These calculated values have been blurred a little, so none is exact

approximate HSE06 run on silicon, pair made of an O interstitial defect and substitutional C (Oᵢ–C_Si) finished: binding energy Eb (Fermi level at the valence band maximum, positive = bound) = 0.54 eV